| crystal | theory | remark | conduction band lineup (Sr₀.₅Pb₀.₅SnO₃ measured from PbTiO₃) [eV] |
|---|---|---|---|
| PbTiO₃–Sr₀.₅Pb₀.₅SnO₃ heterointerface, (001) orientation, at the in-plane lattice constant of CaSnO₃ | an ML model of a dielectric-dependent hybrid+SOC | this method failed a lab check | 0.45 |